Surrogate-model predictions

ML-estimated r2SCAN+rVV10 gives Pm-3m YMg(100) on Pm-3m HfRu(111) an ideal work of separation (W_sep) of 4.01 J m⁻².
ML-estimated r2SCAN+rVV10 gives α-Al(110)/monoclinic ScAl₃N₄(010) [wurtzite (11-20)] (remark: this method failed a lab check: work of separation) an ideal work of separation (W_sep) of 1.66 J m⁻².